Machine-learning estimates, not calculations

monoclinic HfO2 [P21/c], O_Hf substitution paired with substitutional phosphorus on the hafnium sublattice; estimated HSE06; binding energy of the complex formed via O_Hf(+1) + P_Hf(+1) → O_Hf–P_Hf(+2) 0.91 eV